Estimates for ideal, clean interfaces

{"compound": "HfSiS(001)/BaSnO₃(100)", "method": "ML-r²SCAN+rVV10", "remark": "this method failed a lab check: work of separation", "work of separation [J m⁻²]": 0.94}
{"compound": "Sc₂Se₃(001)/RbI(110)", "method": "ML-r²SCAN+rVV10", "work of separation [J m⁻²]": 0.5}
{"compound": "In(001)/NdPt₂(110)", "method": "ML-r²SCAN+rVV10", "work of separation [J m⁻²]": 2.48}
{"compound": "Al(001) in contact with B-ended aluminium diboride-structured MgB₂(0001)", "method": "ML-r²SCAN+rVV10", "remark": "this method has passed no lab check, and failed one on pairs that react", "work of separation [J m⁻²]": 4.03}